# Neural-network predictions for real and hypothetical materials (not calculations)

Q: What does ML-r2SCAN+rVV10 give for LiSiF5 (C2/c, no. 15)?
A: The hole mass is 10 m_e.